All results below come from a machine-learned surrogate that estimates what the named method would give; none is a calculation or measurement. Some random noise has been added.

Based on ML-predicted DFT (r2SCAN), the impurity-modified work of separation for the Nb (110)/niobium monoxide-structured NbO (110) junction incorporating a sheet density of 1.0e15 O atoms per cm² (remark: not checked against measurements) is estimated at about 2.1 J/m2.
Checked the ML-predicted DFT (r2SCAN) relaxed separation energy per unit area for Ag (111) on orthorhombic perovskite-structured LaScO3 (001) with a sheet density of 5.7e14 Mn atoms per cm² trapped beneath the film (remark: not checked against measurements) and got 1.1 J/m2.
The ML-predicted hybrid DFT (HSE06) number for the binding energy E$_{b}$ (neutral pair from neutral constituents, > 0 is attractive) of a tin–antimony defect pair (SnSi–SbSi) in zinc-blende SiGe (ordered alloy) is -0.01 eV.
Density functional theory with ML-predicted hybrid DFT (HSE06) puts the E_bind (> 0 is attractive) for neutral defects for the P–Te complex (P_O–Te_O) in cubic yttria at 1.31 eV.
The predicted relaxed separation work for the interface between RuAl (110) and rock salt-structured NaCl (110) containing 8.2 atoms of F per square nanometre (remark: not checked against measurements), using ML-predicted DFT (r2SCAN), is 0.09 J/m2.
The value we adopt for the ML-predicted hybrid DFT (HSE06) binding energy (positive if they attract) (between neutral defects) of interstitial Pd next to interstitial Ti in diamond-cubic Ge (Fd-3m) is 1.3 eV.
